Estimates, from a fitted model

# ML-estimated atomic volume [Å³]; ML-estimated thermal conductivity [W m⁻¹ K⁻¹]; ML-estimated modulus of compression [GPa]; ML-estimated melting temperature [K]
NiB2Ir3, 11.07, 13.0, 298, 1608
H6O6TmV3, 8.38, 3.03, 97, 1226
Cu2InLuTe4, 28.3, 1.55, 39.9, 1188
monoclinic ZrC3H9SClO (P2_1/c, #14), 11.37, 1.57, 13.8, 455
Nb3PrSe9, 22.8, 0.96, 64, 1508
F2KO2V, 14.86, 1.53, 32.2, 761
Sm2Si7Pt15, 15.77, 9.1, 211, 1792
CaCu3Ti3.6Fe0.4O12, 10.09, 3.08, 213, 1758
Cr6I14Sn, 34.3, 0.69, 18.2, 832
BHSF10, 12.83, 1.32, 8.2, 202
AlKO8W2, 15.94, 2.72, 42.0, 1359
C5O13Sr3, 12.56, 1.56, 55, 1105
K2Na4Ni2O5, 15.59, 1.76, 46.2, 1100
monoclinic GaH12NSi4 (P2_1/c, #14), 12.83, 2.41, 10.5, 346
Ge5Ni3Sm2, 16.77, 14.6, 117, 1437
As2GaPt, 19.77, 5.5, 115, 1125
Cs4Na2V4O13, 18.44, 1.27, 30.6, 1017
Br5Rb2Tl, 36.3, 0.443, 12.1, 621
H10N2OP2Se4, 14.18, 1.24, 12.3, 476
As2MnSe8Tl4, 28.1, 0.470, 22.9, 704
GaGe2Y, 20.0, 19.5, 76, 1089
CaO6Sn2Sr3, 17.46, 1.52, 62, 1503
CoGaO3, 9.30, 9.2, 221, 1755
KSi2, 25.8, 4.37, 29.8, 1034